ML-r2SCAN predicts that orthorhombic Cu$_2$NiSn$_8$Rh (Immm) has a plasma frequency of 5.14 eV.
ML-r2SCAN predicts that La2PdLi3Si4 (Pm) has a plasma frequency of 3.06 eV.
ML-r2SCAN+rVV10 gives TiV2Te6 (C2/m) a plasma frequency of 2.07 eV.
ML-r2SCAN gives tetragonal Mg$_{11}$Ga$_2$FePt$_6$Au (P4mm) a plasma frequency of 4.84 eV.
ML-r2SCAN predicts that Mg2Ag7ZnP2 (Cmmm) has a plasma frequency of 4.54 eV.
ML-r2SCAN predicts that Ca4La4ZnAgPd (Cm) has a plasma frequency of 1.80 eV.
ML-r2SCAN gives orthorhombic Sr$_2$Au$_6$AlGe (Immm) a plasma frequency of 4.41 eV.
ML-r2SCAN gives tetragonal ThFe$_2$Ge$_2$ (I4/mmm) a plasma frequency of 2.43 eV.
ML-r2SCAN predicts that Mg3HfRh4 (R-3m) has a plasma frequency of 5.32 eV.
ML-r2SCAN predicts that tetragonal Ti$_5$CoPd$_4$ (P4/mmm) has a plasma frequency of 3.92 eV.
ML-r2SCAN gives rhombohedral La$_2$Al$_7$ (R$\bar{3}$m) a plasma frequency of 3.52 eV.
ML-r2SCAN predicts that rhombohedral Y$_2$Mg$_4$Cu$_3$Sn$_5$Au$_4$ (R$\bar{3}$m) has a plasma frequency of 4.12 eV.
ML-r2SCAN predicts that orthorhombic BaRbZn$_5$ (Pnma) has a plasma frequency of 2.59 eV.
ML-r2SCAN gives HgPb4 (I4/m) a plasma frequency of 6.92 eV.
ML-r2SCAN gives Ba3WTi2O9 (P4/mmm) a plasma frequency of 2.35 eV.
ML-r2SCAN gives tetragonal Y$_3$Hf$_4$ScCr$_4$Re$_{12}$ (I$\bar{4}$m2) a plasma frequency of 2.32 eV.